We used a machine-learned model to estimate what the named method would give for every value below; these are not calculations or measurements. Some random noise has been added.

For the complex binding energy for neutral pair from neutral constituents (energy released on pairing) for Cr on Ge's site next to interstitial Ni in diamond-cubic Ge (Fd-3m), the ML-predicted HSE06 hybrid DFT value is 1.3 eV.
Property: E_bind (neutral defects, positive means attraction); system: a substitutional Zr atom paired with a substitutional Sb atom in diamond-cubic germanium; ML-predicted HSE06 hybrid DFT value: 1.88 eV.
According to ML-predicted r2SCAN meta-GGA, the bulk-to-interface transfer energy (dopant energy at the best interface site minus that in the semiconductor) for an interface between YCu2 and Si(111) containing Pd at an interstitial site (remark: an idealized interface) equals -2.1 eV.
With exchange and correlation described by ML-predicted r2SCAN meta-GGA, the minimum segregation energy (interface minus semiconductor interior, at the most favourable site) for an interface between W and Si(110) containing interstitial Mn (remark: an idealized interface) is about -2.3 eV.
We report the ML-predicted r2SCAN+rVV10 relaxed work of adhesion for the Pt(111)/tetragonal zirconia-type ZrO2(001) interface after the addition of S at an areal density of 10.3 nm^-2 (remark: this method failed a lab check: a work of adhesion's change between two substrates) as about 0.5 J m-2.
Density functional theory with ML-predicted r2SCAN meta-GGA puts the film-substrate work of separation (including relaxation, with the impurity remaining on the surface where it is more stable) for a film of Tl(0001) on Ti2N(110) with O impurities at 9.5e14 cm⁻² at the interface (remark: not checked against measurements) at 0.2 J m-2.
Within the ML-predicted r2SCAN meta-GGA approximation, the interface segregation energy (referenced to the dopant inside the semiconductor, negative if the best interface site attracts it) for one Ti atom in an interstitial position at the interface that SiGe(110) forms with V3Si (remark: an idealized interface) takes the value -1.60 eV.
Based on ML-predicted r2SCAN meta-GGA, the segregation energy (dopant energy at the best interface site minus that inside the semiconductor) for the S_i defect at the boundary between Si(001) and a film of Re2P (remark: an idealized interface) is estimated at -2.3 eV.
System: the O_i defect at the interface of Ta (bcc) on Si(110) (remark: an idealized interface); functional: ML-predicted r2SCAN meta-GGA; best-site segregation energy: -0.6 eV.
We consider a rhenium-for-germanium substitution neighboring an interstitial niobium atom in zinc-blende Si$_{0.5}$Ge$_{0.5}$ (an ordered alloy), for which the ML-predicted HSE06 hybrid DFT binding energy E$_b$ for neutral pair from neutral constituents (> 0 is attractive) is 2.00 eV.
For the pairing energy (energy released on pairing) for neutral defects of vanadium at a substitutional site complexed with C at a substitutional site in diamond cubic Si (Fd-3m), ML-predicted HSE06 hybrid DFT yields 1.3 eV.
When the Ir(111)/Nb2O5(110) interface with 9.5 atoms of Mg per square nanometre (remark: this method failed a lab check: a work of adhesion's change between two substrates) is treated with ML-predicted r2SCAN+rVV10, the relaxed work of separation (impurity left on the energetically preferred surface) is 2.79 J m-2.
The ML-predicted HSE06 hybrid DFT functional places the attachment energy (one extra neutral interstitial joining a neutral cluster, positive if bound) for interstitial Mn trapped by a cluster of four Se substituted next to a vacancy in Ge at about 1.61 eV.
In the ML-predicted HSE06 hybrid DFT description of a substitutional Ag dopant neighboring a substitutional H dopant (Ag(Ge)–H(Ge)) in diamond-cubic germanium, the complex binding energy for neutral pair from neutral constituents (> 0 is attractive) is 1.7 eV.
Here the segregation energy (negative when the best interface site is more stable than a site inside the semiconductor) for an interface between CaGe (CrB type) and Ge(001) containing interstitial B (remark: an idealized interface) is given by ML-predicted r2SCAN meta-GGA as -2.07 eV.
Our ML-predicted r2SCAN meta-GGA estimate of the interface segregation energy (referenced to the dopant inside the semiconductor, negative if the best interface site attracts it) for one S atom in place of a host Si atom at the interface of Si(111) with an overlayer of Y3Ge5 (remark: an idealized interface) is -1.0 eV.
For the binding energy (positive if they attract) (between neutral defects) of the Y-Zr pair (Y_Ge–Zrᵢ) in diamond-cubic germanium, ML-predicted HSE06 hybrid DFT yields about 1.9 eV.
